Machine-learning estimates, not calculations

1. tetragonal ZrGeO4(001)/cubic CdO(100) interface: estimated r²SCAN+rVV10 work of separation (WoS) 0.9 J/m^2
2. orthorhombic FeSe2(010)/rhombohedral Sb2TeSe2(0001) interface: estimated r²SCAN+rVV10 work of separation (WoS) 0.34 J/m^2
3. orthorhombic ZrSi2(010)/orthorhombic CaTiO3(010) interface: estimated r²SCAN+rVV10 (remark: this method failed a lab check: work of separation) work of separation (WoS) 3.02 J/m^2
4. film of Y(0001) on corundum-type Al2O3(11−20): estimated r²SCAN+rVV10 (remark: this method failed a lab check: a work of adhesion's change between two substrates) interfacial cleavage energy 2.18 J/m^2
5. hexagonal Hf5Ge3(0001)/orthorhombic RuAl2(001) interface: estimated r²SCAN+rVV10 (remark: this method failed a lab check: work of separation) work of separation (WoS) 2.85 J/m^2
6. hexagonal Cd(10-11)/tetragonal In(001) interface: estimated r²SCAN+rVV10 work of separation (WoS) 1.04 J/m^2
7. cubic NaI(110)/tetragonal MgF2(110) interface: estimated r²SCAN+rVV10 work of separation (WoS) 0.73 J/m^2
8. cubic AlSb(111)A/cubic GaSb(111)A interface: estimated r²SCAN+rVV10 work of separation (WoS) 1.66 J/m^2